Surrogate-model predictions

With ML-estimated HSE06, we obtain for Sn substituting for Si neighboring Be substituting for Si in 4H-SiC a binding energy (positive if they attract) (Be_Si(0) + Sn_Si(0) → Be_Si–Sn_Si(0)) of 0.22 eV.
With ML-estimated HSE06, we obtain for interstitial O neighboring a Hf-on-O antisite in monoclinic HfO2 (P21/c) (remark: shallow levels aren't counted) a transition level below conduction band (0/-1) of 1.27 eV.